Surrogate-model predictions

formula & symmetry & case & method & remark & result \\
\hline
monoclinic HfO2 & - & Mo_Hf-Sn_Hf pair & ML-estimated HSE06 & shallow levels aren't counted & position of the -2/-3 level above the VBM 5.02 eV \\
hexagonal BN & - & C_N-Nb_B pair & estimated HSE06 & shallow levels aren't counted & transition level above valence band (0/-1) 4.14 eV \\
sapphire (Al2O3) & - & one As atom in place of a host O atom paired with Sn on the Al sublattice at nearest-neighbour distance & ML-HSE06 & shallow levels aren't counted & transition level above valence band (+5/+4) 0.15 eV \\
2H-AlN & - & O_N-Ta_Al pair & surrogate HSE06 & shallow levels aren't counted & transition level above valence band (+1/0) 4.38 eV \\
HfZrO4 & Pc & La_Hf substitutional defect as a nearest neighbour of one Ag atom in place of a host Hf atom, an ordered alloy & ML-HSE06 & shallow levels aren't counted & (-1/-2) level measured from the valence band maximum 1.17 eV \\
β-Si3N4 & - & In_Si substitution next to an O atom occupying a N site & surrogate HSE06 & shallow levels aren't counted & ε(0/-2) referenced to the valence band edge 4.57 eV \\
4H-SiC & P63mc & extra Be atom between lattice sites next to the F_i defect & ML-predicted HSE06 & shallow levels aren't counted & (+1/-1) level measured from the valence band maximum 2.63 eV \\
diamond & - & first-neighbour pair formed by a single In atom replacing C and Mg occupying one C site & estimated HSE06 & shallow levels aren't counted & ε(+2/+1) referenced to the valence band edge 0.43 eV \\
wurtzite GaN & - & Al occupying one Ga site directly beside Na occupying one Ga site & surrogate HSE06 & shallow levels aren't counted & (-1/-2) level measured from the valence band maximum 1.13 eV \\
alpha-quartz GeO2 & - & Na on the Ge site paired with a missing O atom & surrogate HSE06 & shallow levels aren't counted & E(0/-1) − E_VBM 2.74 eV \\
wurtzite ZnO & - & Nb substituting for Zn paired with Y replacing a Zn atom & ML-estimated HSE06 & shallow levels aren't counted & thermodynamic +3/+2 level above the valence band 1.53 eV \\
c-In2O3 & - & Mo occupying one In site and a single S atom replacing O on neighbouring sites & ML-estimated HSE06 & shallow levels aren't counted & +2/+1 level, VBM-referenced 2.11 eV \\
hafnon, HfSiO4 & - & C in place of one O atom paired with substitutional Mn on the Hf sublattice & surrogate HSE06 & shallow levels aren't counted & thermodynamic charge transition level (+4/+3) from the valence band 1.6 eV \\
silicon & - & vacancy of Si next to interstitial N & estimated HSE06 & shallow levels aren't counted & transition level above valence band (+1/0) 0.29 eV \\
diamond-cubic Ge & Fd-3m & Te replacing a Ge atom paired with interstitial Ge & estimated HSE06 & shallow levels aren't counted & thermodynamic charge transition level (+2/+1) from the valence band 0.47 eV \\
zinc-blende CdTe & - & Al on the Cd sublattice and one Zr atom in place of a host Cd atom on neighbouring sites & ML-predicted HSE06 & shallow levels aren't counted & transition level for +3/+1 relative to the VBM 1.16 eV \\
β-Ga2O3 & C2/m & 1NN complex of the Mo-on-Ga substitution with P occupying one O site & ML-estimated HSE06 & shallow levels aren't counted & transition level above valence band (+2/+1) 2.17 eV \\
hexagonal La2O3 & - & extra, interstitial Cu atom next to a Na atom at an interstitial site & ML-HSE06 & shallow levels aren't counted & +4/+3 charge-state transition energy above the VBM 0.37 eV \\
rutile SnO2 & P42/mnm & pair made of the vanadium interstitial and a tin vacancy & ML-estimated HSE & shallow levels aren't counted & transition level above valence band (+1/0) 1.68 eV \\
α-quartz SiO2 & P3221 & As_Si-Y_Si pair & ML-predicted HSE06 & shallow levels aren't counted & transition level above valence band (+2/+1) 0.18 eV \\
sinoite (Si2N2O) & - & F substituting for N next to a Be atom at an interstitial site & ML-estimated HSE06 & shallow levels aren't counted & transition level for -1/-2 relative to the VBM 5.76 eV \\
zinc-blende GaP & - & Mn substituting for Ga paired with Te at a P site & surrogate HSE06 & shallow levels aren't counted & position of the 0/-1 level above the VBM 1.76 eV \\
monoclinic zirconium oxide & - & interstitial vanadium atom complexed with a Sc-on-Zr substitution & estimated HSE06 & shallow levels aren't counted & transition level above valence band (-1/-2) 5.02 eV \\
zinc-blende GaAs & - & complex of a cobalt interstitial and a lithium interstitial & ML-predicted HSE06 & shallow levels aren't counted & transition level above valence band (+2/0) 1.26 eV \\